Neural-network predictions for materials that may not exist (not first-principles results)

Task: estimate the ML-r²SCAN result for CaAlC2 (P1).
Answer: high-frequency dielectric constant ε$_{∞}$ 8.9

Task: estimate the ML-r2SCAN+U and HSE06 result for NaFeGe2O6 (C2/c).
Answer: high-frequency dielectric constant ε$_{∞}$ 3.43

Q: What does ML-HSE give for SrNb$_{2}$O$_{6}$ (strontium metaniobate) (P$\bar{6}$m2)?
A: The high-frequency dielectric constant ε$_{∞}$ is 4.30.

Task: estimate the ML-r²SCAN result for Ag$_{2}$CuSnO$_{4}$ (P$\bar{1}$).
Answer: high-frequency dielectric constant ε$_{∞}$ (r2SCAN) 6.09

Q: What does ML-HSE give for Sr$_{2}$FeRuO$_{6}$ (C2/m)?
A: The high-frequency dielectric constant ε$_{∞}$ is 6.12.

Task: estimate the ML-r²SCAN result for Mn6V15Ni4O40 (P63).
Answer: high-frequency dielectric constant ε$_{∞}$ 7.27

Task: estimate the ML-r2SCAN and r2SCAN+rVV10 result for Rb$_{3}$LaYSbTe$_{3}$Se$_{3}$ (Pcca).
Answer: high-frequency dielectric constant ε$_{∞}$ 6.86

Q: What does ML-r²SCAN give for Mg$_{3}$Be$_{4}$Te$_{7}$ (P2$_{1}$)?
A: The high-frequency dielectric constant ε$_{∞}$ is 6.02.

Q: What does ML-HSE06, on the structure from r2SCANh give for CuBSe$_{2}$ (I$\bar{4}$2d)?
A: The high-frequency dielectric constant (HSE06) is 7.84.

Task: estimate the ML-HSE06, on the structure from r2SCAN+U result for Ni$_{2}$Ti$_{2}$GeO$_{8}$ (C2/m).
Answer: high-frequency dielectric constant ε$_{∞}$ 4.56

Task: estimate the ML-r²SCAN result for HgLaAl$_{3}$O$_{7}$ (P2$_{1}$).
Answer: high-frequency dielectric constant ε$_{∞}$ (r2SCAN) 3.55

Q: What does ML-r2SCAN and r2SCAN+rVV10 give for Ga$_{5}$Al$_{5}$Sb$_{8}$As$_{2}$ (P2)?
A: The high-frequency dielectric constant ε$_{∞}$ is 11.7.

Task: estimate the ML-r²SCAN result for ScCuOS (P6$_{3}$).
Answer: high-frequency dielectric constant ε$_{∞}$ (r2SCAN) 7.89

Q: What does ML-HSE give for GaH$_{3}$ (gallium(III) hydride) (R$\bar{3}$c)?
A: The high-frequency dielectric constant ε$_{∞}$ is 4.67.

Q: What does ML-HSE06, on the structure from r2SCAN give for NiSb$_{2}$O$_{6}$ (nickel(II) antimonate) (P$\bar{3}$1m)?
A: The high-frequency dielectric constant (HSE06) is 3.87.

Task: estimate the ML-r²SCAN result for CaZrGe$_{2}$O$_{7}$ (C2).
Answer: high-frequency dielectric constant ε$_{∞}$ 3.43

Task: estimate the ML-r²SCAN result for Zn$_{8}$(NH$_{2}$)$_{8}$ClBr$_{7}$ (P1).
Answer: high-frequency dielectric constant ε$_{∞}$ (r2SCAN) 2.97

Task: estimate the ML-r²SCAN result for Al5O3N3 (Pmm2).
Answer: high-frequency dielectric constant ε$_{∞}$ 3.34

Q: What does ML-r²SCAN give for Cs$_{2}$SbH (Pnma)?
A: The high-frequency dielectric constant ε$_{∞}$ (r2SCAN) is 4.48.

Q: What does ML-HSE give for LiMgBO3 (P-6)?
A: The high-frequency dielectric constant ε$_{∞}$ is 2.55.

Task: estimate the ML-r²SCAN result for MgPdTeO6 (P312).
Answer: high-frequency dielectric constant ε$_{∞}$ (r2SCAN) 5.13

Task: estimate the ML-HSE result for LaBiRuO$_{5}$ (P2/m).
Answer: high-frequency dielectric constant ε$_{∞}$ 5.95

Task: estimate the ML-r2SCAN+U and HSE06 result for CuSnAs$_{2}$O$_{7}$ (P1).
Answer: high-frequency dielectric constant ε$_{∞}$ 3.53

Task: estimate the ML-HSE result for Ca$_{9}$Sn$_{3}$O (P$\bar{3}$m1).
Answer: high-frequency dielectric constant ε$_{∞}$ 13.6

Task: estimate the ML-r²SCAN result for Sm$_{2}$Hf$_{2}$H$_{16}$C$_{9}$O$_{11}$ (Fd$\bar{3}$m).
Answer: high-frequency dielectric constant ε$_{∞}$ 2.82

Task: estimate the ML-HSE result for Lu2Zn2O5 (P2/m).
Answer: high-frequency dielectric constant ε$_{∞}$ 3.64

Task: estimate the ML-r²SCAN result for HgAl2O4 (I-4).
Answer: high-frequency dielectric constant ε$_{∞}$ (r2SCAN) 3.46

Q: What does ML-r²SCAN give for Zn$_{2}$FO$_{2}$C (Cmc2$_{1}$)?
A: The high-frequency dielectric constant ε$_{∞}$ is 3.05.

Task: estimate the ML-r²SCAN result for SrCaMg$_{2}$O$_{4}$ (R$\bar{3}$m).
Answer: high-frequency dielectric constant ε$_{∞}$ (r2SCAN) 3.35

Task: estimate the ML-HSE result for Ba$_{2}$Sn(AsO$_{4}$)$_{2}$ (P$\bar{1}$).
Answer: high-frequency dielectric constant ε$_{∞}$ 3.18

Task: estimate the ML-HSE result for Ba2AgScO4 (P4/mmm).
Answer: high-frequency dielectric constant ε$_{∞}$ 4.16

Task: estimate the ML-HSE result for Sr2In4TeO11 (C2/c).
Answer: high-frequency dielectric constant ε$_{∞}$ 3.45